Estimated by a model fitted to DFT

compound, system, method, remark, (2+/+) double donor level below the conduction band [eV]
4H-silicon carbide, Ge incorporated on the Si sublattice paired with vanadium in an interstitial position, ML-HSE06, shallow levels aren't counted, 1.7